Machine-learning estimates for real and hypothetical materials (not simulated directly):

At the ML-r2SCAN meta-GGA level, YAg4Zn8 (space group I4/mmm) shows a smallest eigenvalue of the unscreened plasma frequency tensor of 4.97 eV.

According to ML-r2SCAN meta-GGA, TiAu₅Zn₇ (space group P-42m, No. 111) has an interband contribution to ε2 at 0.75 eV of 65.